Values estimated by a neural network (not simulated directly):

We ran ML-r²SCAN on a (010) slab of Sr4Hf3Ti3O16 (#2) and found that its ionisation energy is 5.89 eV.

When Nb3Tl4Ge2 (#189) is calculated with ML-r²SCAN, the electrical resistivity at 300 K is 118 μΩ·cm.

When Pt3Cr on amorphous HfO2 with 2 O/nm² between them is calculated with ML-r²SCAN (remark: a learned potential made the glass), the rigid work of separation is 2.46 J/m2.

We ran ML-r²SCAN with HSE06 band edges on a missing sulfur atom in K2LaPuS4 (#10) (growth conditions giving the lowest defect formation energy) (remark: further charges may be stable) and found that its defect formation enthalpy with the Fermi energy at midgap is 0.83 eV.

We ran ML-r²SCAN on glassy zirconium tantalum strontium oxide (Ta/(Zr+Ta+Sr) = 0.09, Sr/(Zr+Ta+Sr) = 0.07) (remark: a learned potential made the glass) and found that its low-frequency dielectric constant is 22.8.

We ran ML-HSE06 on Ba2GaTaO6 (#164) and found that its high-frequency dielectric constant is 4.11.

When P-31m Ta2N(10-10) on I41/a SrMoO4(001) is calculated with ML-r²SCAN+rVV10 with HSE06 band edges (remark: this method failed a lab check), the electron barrier height is 0.62 eV.

We ran ML-r²SCAN on K2SbO2(AsO4) (#174) and found that its static dielectric constant ε_0 is 6.7.

When the (111) surface of LaMgCu2 (Fm-3m) is calculated with ML-r²SCAN, the vacuum work function is 3.11 eV.

When the interface of β-AlxIn1−xGaO3 (x = 0.75) with β-(AlxGa1−x)2O3 (x = 0.625) on a (001) β-AlIn0.25Ga0.75O3 substrate is calculated with an ML model of a dielectric-dependent hybrid + SOC (remark: this method failed a lab check), the ΔE_c (β-Al1.25Ga0.75O3 relative to β-Al0.75In0.25GaO3) is 0.69 eV.

When LaYCo2 (#187) is calculated with ML-r²SCAN, the Drude plasma energy ħΩ_p is 1.84 eV.

We ran an ML model of a dielectric-dependent hybrid + SOC on the interface of SrHfxTi1−xO3 (x = 0.5) with La0.5Y0.5Sc0.5Lu0.5O3 on a (001) KNbO3 substrate (remark: this method failed a lab check) and found that its ΔE_v (SrHf0.5Ti0.5O3 relative to La0.5Y0.5Sc0.5Lu0.5O3) is -0.51 eV.

We ran ML-r²SCAN on a (21-31) slab of LaScNb6O12 (#162) and found that its surface formation energy is 1.48 J/m2.

We ran ML-r²SCAN with HSE06 band edges on a NiAl contact on β-Ga2O3 (001) (remark: this method failed a lab check) and found that its electron barrier height is 0.06 eV.

When a (20-1) slab of LiP3H2 (#9) is calculated with ML-r²SCAN, the ionisation energy is 4.95 eV.

We ran an ML model of a dielectric-dependent hybrid + SOC on the interface of β-(AlxGa1−x)2O3 (x = 0.375) with β-Al0.5In0.25Ga1.25O3 on a (001) β-Sc2O3 substrate (remark: this method failed a lab check) and found that its ΔE_v (β-Al0.75Ga1.25O3 relative to β-Al0.5In0.25Ga1.25O3) is -0.10 eV.

When R-3m NaYS2 (10-14)/Fm-3m Na2S (110), coincidence cell 2 is calculated with ML-r²SCAN+rVV10 (remark: this method failed a lab check), the ideal work of separation (W_sep) is 0.56 J/m2.

When La2GdAsO6 (P21/m) is calculated with ML-r²SCAN and r²SCAN+rVV10, the static dielectric constant ε_0 is 23.5.

We ran ML-r²SCAN on Si6Ag6Sn4Ge4Sb5 (Cmmm) and found that its electrical resistivity at 300 K is 51 μΩ·cm.

We ran ML-r²SCAN on melt-quenched amorphous Fe–Ni–P (67 at.% Fe, 9 at.% Ni and 24 at.% P) (remark: a learned potential made the glass) and found that its gravimetric density is 7.13 g/cm^3.

When Ga (010)/ZnO (11−20) (wurtzite structure) is calculated with ML-r²SCAN+rVV10 (remark: this method failed a lab check), the separation work is 1.32 J/m2.

When molybdenum on the arsenic site in As2S3 (#14) is calculated with ML-HSE06 (remark: further charges may be stable), the donor level (+/0) above E_v is 0.92 eV.

We ran ML-r²SCAN on HfCa3Fe8 (#160) and found that its shear modulus of elasticity is 44.2 GPa.

We ran ML-r²SCAN with HSE06's shift on glassy AlSrKOx (Al:Sr:K = 61:33:6) (remark: a learned potential made the glass; this method failed a lab check) and found that its predicted Tauc bandgap E_g is 5.07 eV.

When glassy TaWNbOx (Ta:W:Nb = 43:40:17) is calculated with ML-r²SCAN+rVV10 (remark: a learned potential made the glass), the formation energy is -2.63 eV/atom.

We ran ML-HSE06 on Rb3MgNb4(PO4)8 (#8) and found that its ΔH_f is -2.52 eV/atom.

When SmHgW2O8 (#2) is calculated with ML-HSE06, the ΔH_f is -2.23 eV/atom.

When the interface of InxGa1−xAs (x = 0.75) with AlAs on a (001) AlAs substrate is calculated with ML-HSE06 + SOC (remark: this method failed a lab check), the ΔE_c (AlAs relative to In0.75Ga0.25As) is 0.69 eV.

When Li5AuO4 (#194) (T = 300 K) is calculated with ML-r²SCAN, the κ_lat without phonon-isotope scattering is 8.7 W/m·K.

When a Mo3Zn/a-SiO2 stack is calculated with ML-r²SCAN (remark: a learned potential made the glass), the rigid work of separation is 0.82 J/m2.

We ran ML-G0W0 with spin-orbit coupling on Gd2LuYSi2O10 (#2) and found that its predicted energy band gap is 7.42 eV.

When the 1L-MoSSe (Se side down)/ZrSiS interface is calculated with ML-r²SCAN+rVV10, the unrelaxed W_sep is 0.30 J/m2.